Learned estimates of DFT results for real and hypothetical materials (not calculations)

According to ML-r²SCAN+rVV10 with HSE06 band edges, iron(110) bonded to layered boron nitride-type boron nitride (0001) has a Schottky barrier height for electrons of 2.75 eV. At the ML-HSE06 level, the orthorhombic GdFeO3 (121) surface (from the bulk band edges) shows a valence band maximum below the vacuum level of 7.17 eV. At the ML-r²SCAN level, KBa2PaO5 [Immm] (remark: without LO-TO splitting) shows an ω_max(Γ) of 653 1/cm. According to ML-r²SCAN, the ScTa2Pt9 (112) surface [P4/mmm] has a workfunction of 5.04 eV. According to ML-r²SCAN+rVV10, the Y2S3 (010) surface [C2/m] has a γ_surf of 0.88 J/m^2. At the ML-r²SCAN level, ZrPtSi2 [Cmcm] shows an E_f of -0.85 eV/atom. According to ML-r²SCAN with HSE06 band edges, an As vacancy (VAs) in Ga2AlAs3 [P2] (optimal growth conditions for forming the defect) (remark: further charges may be stable) has a formation energy with the Fermi level at midgap of 2.80 eV. According to ML-r²SCANh, Sr4P2O [I4/mmm] has an optical permittivity ε_opt of 6.01. According to ML-r²SCAN, Zn3BeO4 [P-43m] (absolute temperature 300 K) has a lattice thermal conductivity κl in the absence of isotopic disorder of 28.1 W/m·K. At the ML-r²SCAN level, ordered MnAs0.5P0.5 [R-3m] shows an elastic shear modulus of 51 GPa. According to ML-r²SCAN+U, Cs2NaCeF6 elpasolite has an E_f of -3.57 eV/atom. According to ML-r²SCAN, the (102) surface of TmRuCrO [P4/nmm] has a workfunction of 3.61 eV.